Estimated by a model fitted to DFT

Compound, Theory, Remark, Result
Ir(001) on NbC(001) (rock salt structure), ML-predicted r2SCAN+rVV10, "this method has passed no lab check, and failed one on pairs that react", separation work 3.89 J/m²
cubic indium arsenide (110) with an orthorhombic copper germanium telluride (010) overlayer, ML-predicted r2SCAN+rVV10, this method failed a lab check: work of separation, ideal work of separation (W_sep) 1.01 J/m²
tetragonal copper zinc germanium selenide (001) with a cubic HfW2(100) overlayer, ML-predicted r2SCAN+rVV10, this method failed a lab check: work of separation, ideal work of separation (W_sep) 3.35 J/m²
tetragonal actinium oxybromide (001) with an orthorhombic yttrium fluoride (010) overlayer, ML-predicted r2SCAN+rVV10, -, ideal work of separation (W_sep) 0.46 J/m²
cubic boron arsenide (110) with a body-centered tetragonal indium(110) overlayer, ML-predicted r2SCAN+rVV10, this method failed a lab check: work of separation, ideal work of separation (W_sep) 1.18 J/m²
tetragonal tantalum dioxide (101) with a cubic ScPt3(111) overlayer, ML-predicted r2SCAN+rVV10, -, ideal work of separation (W_sep) 3.24 J/m²
calcium(111) on osmium dioxide (101), ML-predicted r2SCAN+rVV10, "this method has passed no lab check, and failed one on pairs that react", separation work 3.07 J/m²
Pm-3m CuAu3(111) on P63/mmc Ta2GaC(0001), ML-predicted r2SCAN+rVV10, -, ideal work of separation (W_sep) 3.99 J/m²
cubic TiRu(110) with an α-MoGe2(100) overlayer, ML-predicted r2SCAN+rVV10, -, ideal work of separation (W_sep) 3.69 J/m²
orthorhombic zirconium monosilicide (001) with a rhombohedral Pt3Te4(0001) overlayer, ML-predicted r2SCAN+rVV10, -, ideal work of separation (W_sep) 1.35 J/m²
fcc rhodium(100) with a cementite-type Cr3C(001) overlayer, ML-predicted r2SCAN+rVV10, -, ideal work of separation (W_sep) 6.02 J/m²
Pm-3m PrHg(100) on C2/c Bi2Se3O10(100), ML-predicted r2SCAN+rVV10, this method failed a lab check: work of separation, ideal work of separation (W_sep) 5.08 J/m²
tetragonal bismuth oxyselenide (112) with a hexagonal titanium diboride (10-11) overlayer, ML-predicted r2SCAN+rVV10, this method failed a lab check: work of separation, ideal work of separation (W_sep) 1.49 J/m²
R-3m CaCN2(01-12) on Pm-3m KHgF3(110), ML-predicted r2SCAN+rVV10, -, ideal work of separation (W_sep) 1.11 J/m²
Fm-3m YH2(110) on I-42m Cu2WS4(001), ML-predicted r2SCAN+rVV10, this method failed a lab check: work of separation, ideal work of separation (W_sep) 1.12 J/m²
tetragonal iron platinum (001) with a trigonal platinum diselenide (0001) overlayer, ML-predicted r2SCAN+rVV10, -, ideal work of separation (W_sep) 2.06 J/m²
CsCl-type YbIn(110) with a tetragonal SrGa4(112) overlayer, ML-predicted r2SCAN+rVV10, -, ideal work of separation (W_sep) 1.57 J/m²
α-Pt2Si(112) with a tetragonal dizirconium silicide (101) overlayer, ML-predicted r2SCAN+rVV10, -, ideal work of separation (W_sep) 3.75 J/m²
Im-3m W(111) on C2/m CuAl(001), ML-predicted r2SCAN+rVV10, -, ideal work of separation (W_sep) 4.14 J/m²
cubic gallium antimonide (100) with a rhombohedral copper gallium oxide (01-12) overlayer, ML-predicted r2SCAN+rVV10, -, ideal work of separation (W_sep) 0.89 J/m²
zinc-blende beryllium telluride (110) with an orthorhombic magnesium orthosilicate (101) overlayer, ML-predicted r2SCAN+rVV10, -, ideal work of separation (W_sep) 1.39 J/m²
Pm-3m HfRu(100) on I41/amd HfSiO4(110), ML-predicted r2SCAN+rVV10, this method failed a lab check: work of separation, ideal work of separation (W_sep) 2.08 J/m²
osmium(0001) on aluminum fluoride (11−20), ML-predicted r2SCAN+rVV10, this method failed a lab check: a work of adhesion's change between two substrates, separation work 0.36 J/m²
antifluorite magnesium silicide (111) with a fergusonite neodymium niobate (22-1) overlayer, ML-predicted r2SCAN+rVV10, -, ideal work of separation (W_sep) 0.99 J/m²
hexagonal aluminum nitride (10-10) with a brownmillerite-type dicalcium aluminate (010) overlayer, ML-predicted r2SCAN+rVV10, -, ideal work of separation (W_sep) 2.8 J/m²
cubic ZrRu(110) with a tetragonal chromium dioxide (101) overlayer, ML-predicted r2SCAN+rVV10, -, ideal work of separation (W_sep) 3.85 J/m²
orthorhombic Ca3VN3(001) with a cubic FeNi3(111) overlayer, ML-predicted r2SCAN+rVV10, this method failed a lab check: work of separation, ideal work of separation (W_sep) 2.08 J/m²
I-42d CuBSe2(110) on R-3m BaTiF6(01-12), ML-predicted r2SCAN+rVV10, -, ideal work of separation (W_sep) 0.28 J/m²
I4/mmm Pa(101) on P6422 TaSi2(10-10), ML-predicted r2SCAN+rVV10, -, ideal work of separation (W_sep) 4.19 J/m²
columbite magnesium niobate (100) with a tetragonal VNi3(112) overlayer, ML-predicted r2SCAN+rVV10, this method failed a lab check: work of separation, ideal work of separation (W_sep) 1.21 J/m²
R-3m KTbS2(0001) on Fm-3m K2SnCl6(100), ML-predicted r2SCAN+rVV10, -, ideal work of separation (W_sep) 0.5 J/m²
cubic LaPb3(100) with a bcc chromium(111) overlayer, ML-predicted r2SCAN+rVV10, -, ideal work of separation (W_sep) 2.12 J/m²